| formula | theory | remark | Schottky barrier Φ_n [eV] |
|---|---|---|---|
| D019 Ti3Al(10-10)/cubic ZnGa2O4(100) | ML-r2SCAN+rVV10 with HSE06 band edges | this method failed a lab check | 0.4 |
| face-centered cubic Pt(100)/tetragonal BaCu2O2(112) | ML-r2SCAN+rVV10 with HSE06 band edges | this method failed a lab check | 1.5 |
| hexagonal WB2(0001)/monoclinic HfO2(11-1) | ML-r2SCAN+rVV10 with HSE06 band edges | this method failed a lab check | 1.6 |
| cubic MgAu(100)/hexagonal Si3N4(10-10) | ML-r2SCAN+rVV10 with HSE06 band edges | this method failed a lab check | 3.4 |
| 3C-Ag(110)/cubic BaSe(100) | ML-r2SCAN+rVV10 with HSE06 band edges | this method failed a lab check | 0.6 |
| orthorhombic SrSn(010)/monoclinic V2O5(001) | ML-r2SCAN+rVV10 with HSE06 band edges | this method failed a lab check | 0.3 |
| orthorhombic CuSe2(101)/hexagonal WSe2(0001) | ML-r2SCAN+rVV10 with HSE06 band edges | this method failed a lab check | 1.2 |
| CuAl2-type FeSn2(100)/hexagonal GaN(10-10) | ML-r2SCAN+rVV10 with HSE06 band edges | this method failed a lab check | 1.1 |
| R-3m Bi3Se4(0001) on F-43m ZnSe(110) | ML-r2SCAN+rVV10 with HSE06 band edges | this method failed a lab check | 1.1 |
| cubic ScS(100)/trigonal CaMg2Bi2(0001) | ML-r2SCAN+rVV10 with HSE06 band edges | this method failed a lab check | 0.4 |
| tetragonal NbTe4(111)/rhombohedral KErS2(10-14) | ML-r2SCAN+rVV10 with HSE06 band edges | this method failed a lab check; 4f levels left out | 1.9 |
| cubic ScPd3(100)/rhombohedral MgCN2(01-12) | ML-r2SCAN+rVV10 with HSE06 band edges | this method failed a lab check | 2.2 |
| Fm-3m Al(100) on P42/mnm ZnSb2O6(101) | ML-r2SCAN+rVV10 with HSE06 band edges | this method failed a lab check | -0.5 |
| B1 NdTe(100)/orthorhombic RuGa2(010) | ML-r2SCAN+rVV10 with HSE06 band edges | this method failed a lab check; 4f levels left out | 0.8 |
| trigonal Ti3O(0001)/rhombohedral RbSmSe2(10-14), lattice match 2 | ML-r2SCAN+rVV10 with HSE06 band edges | this method failed a lab check; 4f levels left out | 0.2 |
| cubic ScSb(100)/tetragonal AlInAs2(100) [zincblende (110)] | ML-r2SCAN+rVV10 with HSE06 band edges | this method failed a lab check | 0.6 |
| fcc Cu(111)/trigonal BaMg2P2(10-11) | ML-r2SCAN+rVV10 with HSE06 band edges | this method failed a lab check | 0.3 |
| hexagonal Mg(10-11)/rhombohedral NaTmS2(10-14) | ML-r2SCAN+rVV10 with HSE06 band edges | this method failed a lab check; 4f levels left out | 0.5 |
| Im-3m Na(110) on Pa-3 MgSe2(100) | ML-r2SCAN+rVV10 with HSE06 band edges | this method failed a lab check | 1.0 |
| face-centered cubic Rh(111)/tetragonal Ba2HfS4(110), lattice match 2 | ML-r2SCAN+rVV10 with HSE06 band edges | this method failed a lab check | -0.2 |
| Pm-3m FeNi3(100) on P21/c HfO2(10-1) | ML-r2SCAN+rVV10 with HSE06 band edges | this method failed a lab check | 2.0 |
| rhombohedral Bi(0001)/α-CaF2(110) | ML-r2SCAN+rVV10 with HSE06 band edges | this method failed a lab check | 4.5 |
| cementite-type Cr3C(011)/cubic SnTe(100) | ML-r2SCAN+rVV10 with HSE06 band edges | this method failed a lab check | 0.3 |
| rhombohedral PdCoO2(0001)/6H SiC(0001)B | ML-r2SCAN+rVV10 with HSE06 band edges | this method failed a lab check | 1.1 |
| bcc Cr(100)/hexagonal MoS2(0001) | ML-r2SCAN+rVV10 with HSE06 band edges | this method failed a lab check | 0.7 |
| tetragonal TiAl(110)/cubic CaO(100) | ML-r2SCAN+rVV10 with HSE06 band edges | this method failed a lab check | 1.3 |
| cubic RhSi(111)/hexagonal MgTe(11-20) | ML-r2SCAN+rVV10 with HSE06 band edges | this method failed a lab check | 1.7 |
| monoclinic Ir4Si5(10-1)/cubic C(100) | ML-r2SCAN+rVV10 with HSE06 band edges | this method failed a lab check | 4.5 |
| cubic ScS(100)/trigonal SiO2(10-10) | ML-r2SCAN+rVV10 with HSE06 band edges | this method failed a lab check | 2.9 |
| hexagonal Nb2AlC(0001)/trigonal Ge2Sb2Te5(0001) | ML-r2SCAN+rVV10 with HSE06 band edges | this method failed a lab check | -0.1 |
| delafossite PtCoO2(0001)/monoclinic SrBiO3(10-1) | ML-r2SCAN+rVV10 with HSE06 band edges | this method failed a lab check | 0.3 |
| cubic FeCo(110)/cubic TlBr(110), lattice match 2 | ML-r2SCAN+rVV10 with HSE06 band edges | this method failed a lab check | 0.0 |